Machine-learning estimates, not calculations

At the ML-estimated HSE06 level, a complex of boron on the silicon site and sulfur replacing a carbon atom in 3C-SiC shows a binding energy of the neutral pair of 3.93 eV.
According to ML-predicted r2SCAN, interstitial nickel diffusion in InP (F-43m) (zinc-blende, charge 0) has a hopping barrier for long-range diffusion of 0.73 eV.
According to ML-HSE06, Mg on the Zn sublattice with Te on the Zn sublattice as its nearest neighbour in ZnTe (F-43m) (remark: shallow levels aren't counted) has a transition level below conduction band (0/-1) of 0.67 eV.
According to ML-HSE06, substitutional Se on the O sublattice next to a C_i interstitial in Si2N2O (Cmc21) has a pair binding energy (Se_O(0) + C_i(+2) → Se_O–C_i(+2)) of 0.88 eV.
At the ML-estimated HSE06 level, a complex of F at an interstitial site and B substituting for Ga at nearest-neighbour separation in β-Ga2O3 shows a complex binding energy, B_Ga(+1) + F_i(0) → B_Ga–F_i(+1) of 0.96 eV.
At the surrogate HSE06 level, In on Ga's site next to Ti on Ga's site in wurtzite GaN shows a neutral binding energy of 0.05 eV.
At the surrogate HSE06 level, the 1NN complex of Ge at a site normally held by Si with the Cd-on-Hf substitution in HfSiO4 (I41/amd) shows a pair binding energy at total charge -4 of -1.08 eV.
According to ML-predicted HSE06, the 1NN complex of interstitial H with the Cu_i defect in 2H-WSe2 has a complex binding energy with E_F at the conduction band's bottom of 0.6 eV.
At the surrogate HSE06 level, the Y_Si substitutional defect in the first coordination shell of an extra O atom between lattice sites in β-Si3N4 shows a binding energy (attraction positive) for Y_Si(-1) + O_i(0) → Y_Si–O_i(-1) of 1.01 eV.
At the ML-estimated HSE06 level, I on P's site next to Zn on Ga's site in zinc-blende GaP (F-43m) shows a binding energy (positive if they attract) (between neutral defects) of 2.63 eV.
According to surrogate HSE06, Nb on Mg's site next to interstitial Li in rock-salt MgO (remark: shallow levels aren't counted) has a +1/0 charge-state transition energy above the VBM of 6.15 eV.
According to ML-estimated HSE06, Se at a Si site beside O at a Si site in silicon has a pair binding energy at total charge +1 of 2.46 eV.
According to estimated r2SCAN, Br on interstitial sites in the -1 charge state in BAs (F-43m) (zinc-blende) has an activation energy for migration of 1.53 eV.
According to surrogate r2SCAN, interstitial Co diffusion in ZnS (F-43m) (zinc-blende, charge +2) has a diffusion barrier of 0.52 eV.
At the ML-HSE06 level, the 1NN complex of the Mo-on-Hf substitution with Ti on the Hf sublattice in polar orthorhombic HfO2 shows a reaction energy gain for Mo_Hf(-1) + Ti_Hf(-2) → Mo_Hf–Ti_Hf(-3) of -0.08 eV.
At the estimated HSE06 level, interstitial Li in the first coordination shell of Ga at a site normally held by Sc in bixbyite Sc2O3 (remark: shallow levels aren't counted) shows a +2/+1 level relative to the VBM of 0.19 eV.
At the ML-HSE06 level, P migration by the vacancy mechanism in SrTiO3 (I4/mcm) (tetragonal, on O's site, paired with a vacancy of O, charge +1) shows a hopping barrier for long-range diffusion of 1.26 eV.
According to ML-predicted HSE06, the Y-on-Si substitution with Sr occupying one Zr site as its nearest neighbour in zircon (ZrSiO4) has a binding energy (positive if they attract) (Sr_Zr(0) + Y_Si(0) → Sr_Zr–Y_Si(0)) of 0.82 eV.
At the surrogate r2SCAN level, mobile interstitial Ta [+2] in WS2 (bulk 2H) shows a migration barrier of 1.54 eV.
At the surrogate HSE06 level, a nearest-neighbor pair of a Sr_Ti substitution and Fe in place of one Ti atom in rutile TiO2 (P42/mnm) shows a complex binding energy for total charge +2 of 0.45 eV.
According to ML-r2SCAN, mobile interstitial Zr carrying total charge +4 in hexagonal La2O3 has a diffusion barrier of 1.79 eV.
At the ML-estimated HSE06 level, Y occupying one Si site and I substituting for O side by side in α-quartz SiO2 (remark: shallow levels aren't counted) shows a transition level above valence band (+3/+2) of 0.58 eV.
According to estimated r2SCAN, Nb(i) with charge +3 in rhombohedral LiTaO3 has a migration enthalpy of 2.19 eV.
According to ML-estimated HSE06, Ni on the Al sublattice with an empty O lattice site as its nearest neighbour in θ-Al2O3 has a charge-conserving binding energy for Ni_Al(-1) + v_O(+2) → Ni_Al–v_O(+1) of 2.02 eV.
At the ML-predicted HSE06 level, a complex of the O vacancy and a F_i interstitial in monoclinic ZrO2 (remark: shallow levels aren't counted) shows a +1/0 ionization level above the VBM of 4.18 eV.
At the ML-predicted HSE06 level, substitutional Zn on the Al sublattice paired with an extra, interstitial Na atom in wurtzite AlN shows a binding energy (Fermi level at the valence band's top) of 0.17 eV.
At the estimated r2SCAN level, Bi interstitial with charge -1 in HfZrO4 (ordered ferroelectric) shows a migration barrier of 1.04 eV.
At the ML-estimated HSE06 level, a nearest-neighbor pair of Ge on the Y site and a B_Y substitution in cubic Y2O3 shows a fixed-charge binding energy (q = +1) of 0.79 eV.
According to surrogate HSE06, a C_O substitution next to Sb substituting for Ge in rutile GeO2 has a binding energy (positive if they attract) (C_O(-1) + Sb_Ge(+1) → C_O–Sb_Ge(0)) of 0.93 eV.
At the estimated HSE06 level, Te on C's site next to interstitial Li in diamond shows a binding energy (positive if they attract) (Fermi level at the valence band's top) of -1.61 eV.
According to ML-predicted HSE06, Ba at a B site next to a Ge atom occupying a B site in hexagonal BN has a binding energy (positive if they attract) (Ba_B(-1) + Ge_B(0) → Ba_B–Ge_B(-1)) of 0.59 eV.
According to ML-HSE06, the nearest-neighbour configuration of the V_In defect and As at a site normally held by In in bixbyite In2O3 has a fixed-charge binding energy (q = +3) of 0.51 eV.